triclinic C8H12N6O3 [P-1] was studied in ML-HSE06 hybrid DFT, where its static dielectric constant κ equals 4.14.

monoclinic Bi2B2Sb2Pb2O15 [Pc] was studied in ML-r²SCAN, with HSE06's ε∞, where its static dielectric constant κ equals 20.6.

Within ML-r²SCAN+rVV10, B6As [R-3m] is found to have a static dielectric constant κ of 8.0.

Within ML-HSEsol, Mg2HgTe3 [Cc] is found to have a static dielectric constant κ of 10.0.

trigonal MgSrCaSbAs [P-3] was studied in ML-r²SCAN and r²SCAN+rVV10, where its static dielectric constant κ equals 15.0.

Within ML-r²SCAN and r²SCAN+rVV10, orthorhombic bismuth indium selenide (BiInSe3) [Ama2] is found to have a static dielectric constant κ of 22.5.

Gd2Si2O7 [Pnma] was studied in ML-r²SCAN, with HSE06's ε∞, where its static dielectric constant κ equals 10.0.

Within ML-r²SCANh, monoclinic Sn2Mg2As3P [C2] is found to have a static dielectric constant κ of 11.1.